LiGdP2S6 (P-1) / ML-DD-r2SCANH with spin-orbit coupling / predicted energy band gap 3.92 eV